Machine-learning estimates, not calculations

Vacancy-assisted diffusion of substitutional As on O sites in polar orthorhombic HfO2 (singly negative) was studied in surrogate DFT (r2SCAN), where its migration barrier equals 2.98 eV.
Within ML-hybrid DFT (HSE06), a pair made of a C-on-Si antisite and Si-site Na in 4H-SiC (P6_3mc, No. 186) (remark: shallow levels aren't counted) is found to have a triple acceptor level (2-/3-) above E_v of 2.34 eV.
Within surrogate hybrid DFT (HSE06), Si on O's site next to Sn on Al's site in α-Al2O3 (R-3c) is found to have a pairing energy (Si_O′′ + Sn_Al′ → (Si_O-Sn_Al)′′′, positive if bound) of 0.61 eV.